At the ML-r²SCAN level, Sc$_{12}$Co$_{5}$Ge$_{3}$Te$_{5}$ in P4/nmm, No. 129 shows an incompressibility of 80 GPa. At the ML-r2SCAN+rVV10 level, the NaSnPO$_{3}$F(OH) bilayer (remark: this method failed a lab check) shows a work of separation of 0.565 J m⁻².